| compound | symmetry | method | energy change from FM to the most stable non-FM ordering [meV per magnetic atom] |
|---|---|---|---|
| Mn3CoGe3BiTe3O22 | P312 | ML-r²SCAN | -5 |